Machine-learning estimates, not calculations

Sc2O3, interstitial I atom carrying total charge -1, bixbyite by ML-estimated r2SCAN => migration barrier 1.67 eV
LiTaO3 [R3c], Te migration by the interstitial mechanism, rhombohedral, charge +6 by ML-estimated HSE06 => activation energy for migration 4.22 eV
TiO2 [P42/mnm], Ti-site Ni with an adjacent Ti vacancy carrying total charge -2, rutile by ML-r2SCAN => diffusion barrier 1.93 eV
CaF2, interstitial Mo atom [+3], fluorite-type by surrogate r2SCAN => migration barrier 2.58 eV
SiC [P63mc], Sc hopping via vacancies, 4H, on C's site, paired with a vacancy of C, charge +3 by ML-estimated HSE06 => migration energy 4.55 eV
diamond, As atom at an interstitial site carrying total charge +1 by ML-estimated r2SCAN => rate-limiting migration barrier 4.52 eV
CdTe, Si in interstitial configuration [0], zinc-blende by surrogate HSE06 => long-range migration barrier 0.55 eV
YF3, +2 state of Be_int, orthorhombic by surrogate r2SCAN => hopping barrier for long-range diffusion 1 eV